Values estimated by a neural network for real and hypothetical materials (not simulated directly)

Calculations on amorphous Hf-Zr-Al-B-O-N (cation ratio Hf:Zr:Al:B = 69:15:9:7, N/(N+O) = 0.42) with ML-r2SCAN with HSE06's shift (remark: a learned potential made the glass; this method failed a lab check) yield a predicted Tauc gap of 3.41 eV.